Calculated results with some random noise added

Calculations on Ca occupying one Hf site as a nearest neighbour of substitutional Al on the Hf site in baddeleyite-type HfO2 with approximate HSE06 (remark: the host may rearrange around Al_Hf–Ca_Hf(-1); the host may rearrange around Ca_Hf(0)) yield a pair binding energy at total charge -1 of 1.7 eV.